ML-r2SCAN predicts that Ba4HfIr2O12 (R-3m, No. 166) has a longitudinal speed of sound of 4.97 km/s.